Q: What does ML-DFT-HSE06 give for a H interstitial defect in monoclinic W2BaTeO9 [P21] (remark: further charges may be stable)?
A: The transition level above valence band (0/-1) is 4.07 eV.

Task: estimate the ML-PBEsol+U result for monoclinic ZnLa2SiO6 [P21/c] (remark: without LO-TO splitting).
Answer: highest zone-center phonon frequency 745 cm-1

Task: estimate the ML-r²SCAN+rVV10 with HSE06 band edges result for orthorhombic BaGeO3(001) with a tetragonal BaTiO3(110) overlayer.
Answer: valence offset (film less substrate) 0.78 eV

Q: What does ML-DFT-r2SCAN give for orthorhombic CsSO2F [Pnma]?
A: The predicted band gap is 5.00 eV.

Q: What does ML-DFT-r2SCAN give for a monoclinic Fe5Si4(10-1) slab [P21/m]?
A: The surface energy is 1.93 J/m2.

Task: estimate the ML-r²SCAN+rVV10 with HSE06 band edges result for the Se vacancy in triclinic SSe [P1] (remark: further charges may be stable).
Answer: transition level above valence band (0/-1) 1.24 eV

Task: estimate the ML-DFT-r2SCAN result for tetragonal PdBi2AgZnY8 [I41md].
Answer: phonon-limited resistivity at 300 K 127 μΩ cm

Q: What does ML-DFT-r2SCAN give for orthorhombic RhCoMg4La2 [Amm2]?
A: The predicted band gap is 0.00 eV.

Q: What does ML-r²SCAN+rVV10 give for amorphous S0.58Sb0.42 (remark: a learned potential made the glass)?
A: The density is 4.12 g/cm³.

Q: What does ML-r²SCAN+rVV10 give for a cubic MgAl2O4(110)/tetragonal CuGaSe2(110) junction (remark: this method failed a lab check)?
A: The work of separation is 1.07 J/m².

Q: What does ML-r²SCAN+rVV10 give for P-3m1 CaO2H2(0001) on Pnnm InS(010), fit 2 (remark: this method failed a lab check)?
A: The work of separation is 0.19 J/m².

Task: estimate the ML-DFT-HSE06 result for orthorhombic ZrSr3F10 [Cmcm].
Answer: electronic permittivity 2.28

Task: estimate the ML-DFT-r2SCAN result for a fcc Co(100) slab.
Answer: work function 4.46 eV

Q: What does ML-HSE06 with spin–orbit coupling give for the GaSb0.5As0.5/Al0.375Ga0.625As0.625Sb0.375 interface, strained to GaAs (001) (remark: this method failed a lab check)?
A: The hole barrier from the first layer into the second is 0.27 eV.

Task: estimate the ML-DFT-r2SCAN result for amorphous Te0.63Sr0.21Ta0.16O1.87 (remark: a learned potential made the glass).
Answer: formation energy -2.02 eV/atom

Q: What does ML-DFT-HSE06 give for tetragonal SnAl4In4SiTe8 [P-4]?
A: The predicted band gap is 1.54 eV.